Machine-learning estimates, not calculations

Q: What does ML-predicted HSE06 give for one Li atom in an interstitial position directly beside an interstitial K atom in beta-Si3N4?
A: The binding energy of the pair in charge state -2 is 0.21 eV.

Q: What does ML-predicted HSE06 give for the Ti_i defect and Cl occupying one O site on neighbouring sites in rutile TiO2?
A: The binding energy (positive if they attract) (Cl_O(+1) + Ti_i(+3) → Cl_O–Ti_i(+4)) is -0.13 eV.

Task: estimate the estimated HSE06 result for substitutional S on the O site next to the Cd-on-La substitution in hexagonal La2O3.
Answer: binding energy for E_F pinned at mid-gap 1 eV

Task: estimate the surrogate HSE06 result for the Cu_Al-O_i complex in α-Al2O3.
Answer: binding energy of the 0 complex 1.18 eV

Q: What does ML-predicted HSE06 give for the Sr_B-Be_i pair in c-BN?
A: The binding energy (positive if they attract) (between neutral defects) is 4.58 eV.

Task: estimate the estimated HSE06 result for Ta substituting for Hf beside Sn replacing a Hf atom in HfO2 (space group Pca21).
Answer: binding energy of the -4 complex -0.18 eV

Q: What does estimated HSE06 give for a complex of Ba on the Ga site and a Fe_i interstitial in GaSb-I?
A: The neutral complex dissociation energy is 0.64 eV.

Q: What does ML-HSE06 give for Br on Te's site next to interstitial K in zinc-blende CdTe?
A: The binding energy associated with Br_Te(+1) + K_i(+1) → Br_Te–K_i(+2) is -0.22 eV.

Task: estimate the estimated HSE06 result for Mn substituting for Ga next to Sn at a Ga site in zinc-blende GaP.
Answer: stabilization energy of the pair in Mn_Ga(-2) + Sn_Ga(+1) → Mn_Ga–Sn_Ga(-1) 0.69 eV

Task: estimate the ML-estimated HSE06 result for a N atom occupying a Ge site paired with a F interstitial in diamond-cubic Ge.
Answer: pair binding energy for a Fermi level at the valence band's top 0.89 eV

Task: estimate the surrogate HSE06 result for a nearest-neighbor pair of substitutional Se on the S sublattice and Al replacing a Zn atom in zinc-blende ZnS.
Answer: binding energy (positive if they attract) (Al_Zn(+1) + Se_S(0) → Al_Zn–Se_S(+1)) 0.07 eV

Q: What does ML-estimated HSE06 give for the Hf_Ga substitutional defect paired with Cl at a site normally held by N at nearest-neighbour distance in wurtzite GaN (space group P63mc)?
A: The pair binding energy for a Fermi level at the valence band's top is -1.14 eV.

Task: estimate the ML-predicted HSE06 result for an Al_Ga substitution next to an O_i interstitial in zinc-blende GaAs.
Answer: reaction energy gain for Al_Ga(0) + O_i(0) → Al_Ga–O_i(0) 0.31 eV

Q: What does estimated HSE06 give for Fe on Ti's site next to a vacancy of Ti in tetragonal SrTiO3 (space group I4/mcm)?
A: The pair binding energy for a Fermi level at the conduction band's bottom is -0.49 eV.

Q: What does ML-HSE06 give for an interstitial C atom next to the Nb-on-Al substitution in zinc-blende AlAs (space group F-43m)?
A: The binding energy of the complex formed via Nb_Al(+1) + C_i(0) → Nb_Al–C_i(+1) is 0.92 eV.

Task: estimate the ML-predicted HSE06 result for the first-neighbour pair formed by Lu occupying one Zn site and Re at a site normally held by Zn in wurtzite ZnO (space group P63mc).
Answer: binding energy with the Fermi level at the valence band's top -1.36 eV

Task: estimate the ML-estimated HSE06 result for a complex of a N atom occupying a C site and an extra, interstitial Mn atom in diamond.
Answer: binding energy (Fermi level at mid-gap) 2.17 eV

Q: What does ML-predicted HSE06 give for the Mo_Ga-K_i complex in β-Ga2O3 (space group C2/m)?
A: The energy lowering upon pairing, Mo_Ga(+1) + K_i(+1) → Mo_Ga–K_i(+2) is -0.32 eV.

Task: estimate the ML-HSE06 result for C on O's site next to interstitial Co in bixbyite In2O3 (space group Ia-3).
Answer: binding energy when E_F lies at the conduction band's bottom 1.03 eV

Q: What does ML-predicted HSE06 give for a Sb_Ga substitution beside boron substituting for indium in crystalline InGaZnO4, with Ga and Zn ordered in rows?
A: The binding energy (positive if they attract) (between neutral defects) is 0.32 eV.

Task: estimate the ML-HSE06 result for Be at a site normally held by Ga as a nearest neighbour of substitutional Ca on the Ga site in In0.5Ga0.5As, with In and Ga in alternate (001) planes (the real alloy is mostly random).
Answer: reaction energy gain for Be_Ga(-1) + Ca_Ga(-1) → Be_Ga–Ca_Ga(-2) -0.17 eV

Task: estimate the estimated HSE06 result for Mo on Zn's site next to interstitial K in zinc-blende ZnTe.
Answer: stabilization energy of the pair in Mo_Zn(-1) + K_i(+1) → Mo_Zn–K_i(0) 0.51 eV

Task: estimate the ML-predicted HSE06 result for Na on Sn's site next to Sb on Sn's site in rutile SnO2.
Answer: energy gain upon Na_Sn(0) + Sb_Sn(+1) → Na_Sn–Sb_Sn(+1) 0.48 eV

Task: estimate the surrogate HSE06 result for a nearest-neighbor pair of a V_O vacancy and substitutional Si on the Ce sublattice in ceria (CeO2).
Answer: binding energy (positive if they attract) (Si_Ce(+1) + v_O(+2) → Si_Ce–v_O(+3)) 0.45 eV